Crystal  Space group  Functional  Remark  Result
Ba3Ag3Se2SF3  P4/nmm, No. 129  ML-r2SCAN shifted to the HSE06 gap  -  threshold energy for direct absorption of 1 per micrometer 2.2 eV
TlTc12Cl25  P-1, No. 2  ML-r2SCAN + SOC  -  valence-band spin-splitting coefficient α 0.000 eV Å
In31VN32  Pm-3m, No. 221  ML-r2SCAN  -  reflectance at a wavelength of 633 nm 27 %
Ge(AsF6)2  P-1  ML-r2SCAN+rVV10  -  ZPE 62 meV per atom
CrPt8Ga2  C2/m, No. 12  ML-r2SCAN  -  magnetization 0.01 T
Na(O2)4  R-3m, No. 166  ML-r2SCAN+rVV10  -  elastic constant C11 41 GPa
Nd6Ta3BiW3O27  P21, No. 4  ML-r2SCAN  4f levels left out  predicted ∂E_g/∂(ln V) 1.8 eV
Ba6PdS8  Fm-3m, No. 225  ML-r2SCAN  -  sum of IR intensities 4544 km/mol
Cs16Cr3In2Cl19  C2, No. 5  ML-r2SCAN+rVV10  -  net magnetic moment μ 0.22 μB/atom
Pt3Li2In2  R-3m, No. 166  ML-r2SCAN  -  transverse contraction ratio 0.35
La2YCu2Ru2  Immm, No. 71  ML-r2SCAN  -  volume-normalized absorption cross section of a small nanosphere in water (700–1350 nm) 4.2 μm²/μm³
Ca2Pt3Ga4Ge  P-4m2, No. 115  ML-r2SCAN  -  interband part of Im ε(ω) at a photon energy of 0.5 eV 79
Ti2Mn2Fe2GeSn  P-4m2, No. 115  ML-r2SCAN  -  magnetization 0.92 T
ZnAl2HfO6  P-3m1, No. 164  ML-r2SCAN+rVV10  -  cohesive energy of the solid 6.3 eV per atom
V8Nb5  P-1, No. 2  ML-r2SCAN  -  cohesive energy including spin-orbit coupling 5.3 eV per atom
Ba16CrGe16Si15  R3, No. 146  ML-r2SCAN  -  ħω of the lowest plasmon 12 eV